Estimates only: a machine-learned model predicted what each named method would give, and no value below is a calculation or measurement. Some random noise has been added.

At the ML-estimated HSE06 level, the binding energy of the added interstitial for the defect in α-Ge made by adding one F atom in an interstitial position to a single PV defect (remark: all defects neutral) is 1.9 eV.
For reference, the ML-estimated HSE06 total binding energy (neutral cluster relative to all its separate neutral parts, positive if bound) for a vacancy whose nearest neighbours include one Sb and three S in α-germanium is about 7.9 eV.
According to ML-estimated r²SCAN, the film-substrate work of separation (including relaxation, with the impurity remaining on the surface where it is more stable) for CuAu(101) on Si-ended La₂SiO₅(010) with Zr at a dose of 3.2e14 cm^-2 between them (remark: not checked against measurements) equals 1.28 J m⁻².
According to ML-estimated r²SCAN, the segregation energy (negative when the best interface site is more stable than a site inside the semiconductor) for an extra vanadium atom between lattice sites at the interface between amorphous Ta₀.₇Ga₀.₃O₂.₂ and Si(001) (remark: an idealized interface; a learned potential made the glass) equals 0.26 eV.
The ML-estimated HSE06 functional places the binding energy Eb for neutral defects (energy released on pairing) for a zirconium-for-gallium substitution next to a palladium interstitial defect (Zr_Ga–Pdᵢ) in CuAu-I ordered InGaAs₂ (P-4m2, No. 115, long-range-ordered alloy) at 1.28 eV.
Our ML-estimated r²SCAN estimate of the impurity-modified work of separation for the TiAl(101)/TaN-ended Ta₂N(112̄1) junction incorporating 0.38 ML of O (remark: not checked against measurements) is about 1.9 J m⁻².
Within ML-estimated HSE06, the binding energy of the complex for neutral pair from neutral constituents (energy released on pairing) for a defect pair of Cu in an interstitial position and Ni incorporated on the Zn sublattice in cubic ZnS comes to 1.23 eV.
If ML-estimated HSE06 is used for a defect pair of arsenic replacing germanium and interstitial scandium in zinc-blende Si0.5Ge0.5 (F-43m, ordered alloy phase), the resulting binding energy of the complex for neutral defects (positive means attraction) is 0.2 eV.
Method: ML-estimated HSE06; property: pair binding energy for neutral defects (energy released on pairing); structure: a copper-on-yttrium substitution adjacent to the hydrogen interstitial in cubic Y2O3 (Ia-3, cubic); value: about 4.6 eV.
Method: ML-estimated HSE06; property: pairing energy (positive if bound) for neutral pair from neutral constituents; structure: As on O's site next to interstitial Nb in Si2N2O (Cmc21); value: 4.6 eV.
Based on ML-estimated HSE06, the E_bind (neutral defects, positive = bound) for a pair made of oxygen on a lattice site and vanadium on a lattice site in diamond (C) is estimated at about 4.2 eV.
The Eb (neutral pair from neutral constituents, energy released on pairing) for the (Zn_{i} + Au_{Y}) complex in C-type yttria, according to ML-estimated HSE06, is 6.6 eV.
Result for the Mg2B2V complex in diamond-cubic Ge, ML-estimated HSE06 level, total binding energy (neutral cluster relative to all its separate neutral parts, positive if bound): 1.9 eV.
